crystal  symmetry  case  functional  result
sodium germanate  Cmc21, no. 36  -  ML-DFT (r2SCAN)  hole eff. mass 5.8 m0
Li3HfO(111) surface  Pm-3m, no. 221  -  ML-r2SCAN+rVV10  surface energy 0.96 J/m^2
OsRh3In4  Im-3m, no. 229  -  ML-r2SCAN+rVV10  G 81 GPa
MgSnS2  R-3m  (11-20) surface  ML-DFT (r2SCAN)  surface energy 0.28 J/m^2